At the ML-r2SCAN and r2SCAN+rVV10 level, HfMoO10V2 (space group No. 31) shows an εs of 13.9. According to ML-r2SCAN, AlLaO6Te (space group No. 163) has an εs of 13.3. According to ML-r2SCAN, HgNiO2 (space group No. 166) has an εs of 10.2. According to ML-r2SCAN, O33U6WY9 (space group No. 12) has an εs of 20.7.